# Machine-learning estimates for real and hypothetical materials (not calculations)

We ran ML-r2SCAN+rVV10 with HSE06 band edges on Fm-3m LaS(100) on F-43m YNiSb(110) (remark: this method failed a lab check) and found that its electron Schottky barrier is 0.23 eV. We ran ML-r2SCAN+rVV10 with HSE06 band edges on an YRh2(110)/t-ZrO2(001) stack (remark: this method failed a lab check) and found that its electron Schottky barrier is 1.34 eV. When Pm-3m TiTc(110) on R-3m KLaS2(10-14) is calculated with ML-r2SCAN+rVV10 with HSE06 band edges (remark: this method failed a lab check), the electron Schottky barrier is 0.48 eV. We ran ML-r2SCAN+rVV10 with HSE06 band edges on a NiSi(011)/YNiSb(110) stack (remark: this method failed a lab check) and found that its electron Schottky barrier is 0.17 eV. We ran ML-r2SCAN+rVV10 with HSE06 band edges on a TaN(10-11) (P-6m2)/orthorhombic SrTiO3(010) stack (remark: this method failed a lab check) and found that its electron Schottky barrier is 0.13 eV. We ran ML-r2SCAN+rVV10 with HSE06 band edges on P21212 Pd7Se4(100) on R-3 SrPdF6(0001) (remark: this method failed a lab check) and found that its electron Schottky barrier is 0.83 eV. We ran ML-r2SCAN+rVV10 with HSE06 band edges on a TiH2(101)/AlInAs2(100) [zincblende (110)] stack (remark: this method failed a lab check) and found that its electron Schottky barrier is 0.35 eV. When a tetragonal MoO2(101)/SrWO4(101) stack is calculated with ML-r2SCAN+rVV10 with HSE06 band edges (remark: this method failed a lab check), the electron Schottky barrier is 1.37 eV.